1. Ni2CrTeO6 in P-1: ML-r2SCAN+U and HSE06 static dielectric constant 10.5
2. C8H8K2O8Zn in C2/c: ML-r2SCANh static dielectric constant 4.61
3. Fr3Ga2F9 in P63/mmc: ML-r2SCAN+U and HSE06 static dielectric constant 6.7
4. Nd5InAgSbSe9 in P21/m: ML-r2SCAN and r2SCAN+rVV10 static dielectric constant 28.4